Surrogate-model predictions

| Crystal | System | Theory | Remark | Transition level ε(0/-) measured from the VBM [eV] |
|---|---|---|---|---|
| CuAu-type InGaAs<sub>2</sub> | Ga vacancy defect paired with Ga-site Re, an ordered alloy | ML-predicted HSE | shallow levels aren't counted | 0.11 |